ML estimates for real and hypothetical materials

We ran ML-r²SCAN on a film of Tl3Sc on ZrO2 (remark: a learned potential made the glass) and found that its unrelaxed work of adhesion is 1.73 J/m^2.

We ran an ML model of the study of adsorption in HSE06+D4 (starting from r2SCAN's structures) on the (001) surface of orthorhombic RhPd2Si3Be4 in Amm2 and found that its energy of adsorption of hydrogen from D4-corrected HSE06 is -0.37 eV.

We ran ML-r2SCAN+rVV10 with HSE06 band edges on a missing Zn atom in rhombohedral ZnAlAsTe in R3m (growth conditions most conducive to defect formation) (remark: further charges may be stable) and found that its defect formation energy E^f for a mid-gap Fermi level is 0.75 eV.

We ran ML-r2SCAN+rVV10 on the 1L-PtS2/TiSe2 interface and found that its rigid work of separation is 0.29 J/m^2.

We ran ML-r2SCAN+rVV10 on BeLaAsS in R3m and found that its CBM effective mass is 0.46 m₀.

When tetragonal RbNa4Ca4Nb4O16F in I-4 is calculated with ML-r2SCAN, quasi-harmonic to first order, the mean linear thermal expansion coefficient at room temperature from r2SCAN is 16.4 ×10⁻⁶ K⁻¹.

When the (001) surface of orthorhombic CaMg2GaN3 in Amm2 is calculated with ML-r²SCAN, the E_vac − E_VBM is 3.38 eV.

We ran ML-r2SCAN+rVV10 on wurtzite-derived Mg2PN3(100) deposited on pyrochlore Bi2Ir2O7(110), lattice match 3 (remark: this method failed a lab check) and found that its ideal work of separation (W_sep) is 1.69 J/m^2.

We ran ML-r2SCAN+U on Cu2FePdO6 in R3 (remark: without LO-TO splitting) and found that its top zone-centre optical mode is 590 cm-1.

We ran ML-r2SCAN and r2SCAN+rVV10 on monoclinic C2H4LiO5P in P21/c and found that its ε(0) is 4.17.

When HfZrAg3 in P4/nmm is calculated with ML-r²SCAN, the shear modulus is 50 GPa.

When Rh(111) on top of X2 oxyorthosilicate-structured Y2SiO5(001) is calculated with ML-r2SCAN+rVV10 with HSE06 band edges, the n-type SBH is 3.71 eV.

When tetragonal TaVW2C4 in I-4m2 is calculated with ML-r²SCAN, the shear modulus is 228 GPa.

We ran an ML model of the study of adsorption in HSE06+D4 (starting from r2SCAN's structures) on the (10-11) surface of hexagonal Ca5LuPPdAu in P-6m2 and found that its HSE06-D4 adsorption energy of COOH is -2.70 eV.

We ran ML-r2SCAN with hybrid band edges on the Sc0.7Mg0.3O1.35/Si3Ge interface (remark: a learned potential made the glass; this method failed a lab check) and found that its CBO (Sc0.7Mg0.3O1.35 relative to Si3Ge) is 2.00 eV.

We ran ML-r2SCAN+rVV10 with HSE06 band edges on Ga(010) on top of Si3N4(10−10) (β-silicon nitride type) and found that its n-type SBH is 3.30 eV.

We ran ML-HSE06 on tetragonal Tl2CrBr4 in I4/mmm and found that its estimated E_g is 0.03 eV.

We ran ML-r2SCAN and r2SCAN+rVV10 on monoclinic Na2Mn2TiS6 in P21/c and found that its electronic part of the relative permittivity (ε_el) is 9.6.

We ran ML-r²SCAN on cubic Co8P9 in I-43m and found that its estimated E_g is 0.00 eV.

We ran ML-r²SCAN on tetragonal Ti2RuGa2 in P4/mbm and found that its estimated E_g is 0.00 eV.

When tetragonal Ca12GePt6 in P4/nmm is calculated with ML-r²SCAN, the bulk resistivity at room temperature is 60 μΩ cm.

We ran ML-r2SCAN+rVV10 on triclinic Gd9H20Cl2P2O5Pt in P-1 and found that its estimated E_g is 0.64 eV.

When Ti on Hf's site in Na2HfSi2O7 in P-1 (in the growth that favours it most) is calculated with ML-r2SCAN with HSE06 band edges (remark: further charges may be stable), the defect formation energy E^f for a mid-gap Fermi level is 0.56 eV.

When the Tm0.6Ga0.4O1.5/Si interface is calculated with ML-r2SCAN with hybrid band edges (remark: a learned potential made the glass; this method failed a lab check; 4f levels left out), the CBO (Tm0.6Ga0.4O1.5 relative to Si) is 0.94 eV.